Throughout this document, values are a machine-learned model's estimates of what the named functional would produce, not calculations or measurements. Some random noise has been added.

With the ML-predicted r2SCAN+rVV10 functional, the work of separation (relaxed separated slabs minus the joined interface, per unit area, with the impurity on its preferred side) for the Ni(001)/ZrO2(101) (tetragonal zirconia structure) interface with 1/2 ML of Cl (remark: this method failed a lab check: a work of adhesion's change between two substrates) works out to 0.4 J/m2.
Note that the ML-predicted r2SCAN+rVV10 relaxed work of separation for KCl(001) (rock salt structure) coated with Mo(110), with an amount of Cl equivalent to 1/3 ML at the boundary (remark: this method failed a lab check: a work of adhesion's change between two substrates) is 0.4 J/m2.
The relaxed film-substrate work of separation obtained with ML-predicted r2SCAN+rVV10 for a layer of Sn(100) on a substrate of Mo2N(101) (anti-anatase structure) with 0.75 ML of P sandwiched between them (remark: this method has passed no lab check, and failed one on pairs that react) is 0.68 J/m².
The interfacial work of separation (both surfaces relaxed, impurity retained by the one that binds it more strongly) that ML-predicted r2SCAN assigns to an interface holding 8.1 atoms of F per square nanometre between Ag(001) and PdCoO2(01-12) (delafossite structure) (remark: not checked against measurements) is 1.22 J/m2.
With exchange and correlation described by ML-predicted r2SCAN, the work of separation (relaxed separated slabs minus the joined interface, per unit area, with the impurity on its preferred side) for B-ended rhombohedral MoB2-type MoB2(0001) covered first with B at a coverage of 1 ML and then with Na(110) (remark: not checked against measurements) is 1.2 J/m2.
What does ML-predicted r2SCAN give for the relaxed adhesion energy (work per area to split the interface, minimized over which surface keeps the impurity) of the Ni(111)-on-orthorhombic perovskite-type LaInO3(100) interface carrying S impurities at 1.1e15 cm⁻² (remark: not checked against measurements)? 0.1 J/m2.
For Ag(001) on scheelite-type HfGeO4(001) with O impurities at 6.8e14 cm⁻² trapped beneath the film (remark: not checked against measurements), we find the ML-predicted r2SCAN relaxed interfacial work of separation to be 0.3 J/m².
For the CoAl(110)/LiAlO2(100) (γ-LiAlO2 structure) junction incorporating a sheet density of 4.2e14 C atoms per cm² (remark: not checked against measurements), ML-predicted r2SCAN gives the relaxed interfacial work of separation as 0.5 J/m².
The short answer is that the ML-predicted r2SCAN+rVV10 relaxed film-substrate work of separation for Rh(111) in contact with LaAlO3(10-14) (rhombohedral perovskite structure) across an interface containing Mg at 6.6 atoms per nm² (remark: this method failed a lab check: a work of adhesion's change between two substrates) is about 1.4 J/m².
If ML-predicted r2SCAN+rVV10 is used for the Ru(0001)/C-ended tungsten carbide-type WC(0001) stack with a sheet density of 6.8e14 B atoms per cm² between the layers (remark: this method has passed no lab check, and failed one on pairs that react), the resulting work of separation (relaxed, with the impurity staying on whichever surface gives the lower energy) is 3.3 J/m².
Method: ML-predicted r2SCAN; property: relaxed interfacial work of separation; structure: Sc(0001) on B-ended aluminium diboride-type HfB2(0001) with 1/4 ML of O between them (remark: not checked against measurements); value: about 6.5 J/m².
Entry for Au(001) bonded to ZnF2(110) (rutile structure) with a sheet density of 4.8e14 B atoms per cm² in between (remark: not checked against measurements): ML-predicted r2SCAN relaxed separation work = 0.2 J/m2.
The entry for Cr(110) in contact with N-ended TaN(11-21) (ε-TaN structure) across an interface containing S impurities at 1.0e15 cm⁻² (remark: this method has passed no lab check, and failed one on pairs that react) records the ML-predicted r2SCAN+rVV10 film-substrate work of separation (including relaxation, with the impurity remaining on the surface where it is more stable) as 1.2 J/m2.
ML-predicted r2SCAN | an overlayer of Pb(111) on B-ended aluminium diboride-type ZrB2(0001) with S impurities at 2.6e14 cm⁻² at the buried interface (remark: not checked against measurements) | relaxed work of separation | 1.01 J/m2
Checked the ML-predicted r2SCAN interfacial work of separation (both surfaces relaxed, impurity retained by the one that binds it more strongly) for K(110) on MoC(10-11) (tungsten carbide structure) with a sheet density of 7.5e14 Cl atoms per cm² between them (remark: not checked against measurements) and got 0.21 J/m2.
For TiAl(101) on La2SiO5(-101) (X1 oxyorthosilicate structure) with 9.7 atoms/nm² of N trapped beneath the film (remark: not checked against measurements), ML-predicted r2SCAN gives the relaxed adhesion energy (work per area to split the interface, minimized over which surface keeps the impurity) as 0.9 J/m2.
For the work of adhesion (energy per area to part the interface into relaxed surfaces, leaving the impurity where the energy is lower) of Ca(111) deposited over 4.9 atoms/nm² of Cl on B-ended CuAl2-type W2B(001) (remark: this method has passed no lab check, and failed one on pairs that react), ML-predicted r2SCAN+rVV10 yields 2.1 J/m².
According to ML-predicted r2SCAN, the work of separation after relaxation for the Co(0001)/X2 oxyorthosilicate-type Y2SiO5(-111) stack with a sheet density of 1.2e15 Cl atoms per cm² between the layers (remark: not checked against measurements) equals 0.47 J/m².
